| Compound | Symmetry | Functional | Ionization potential [eV] |
|---|---|---|---|
| Sc(OH)3(10-10) surface | #176 | ML-r2SCAN+rVV10 | 6.1 |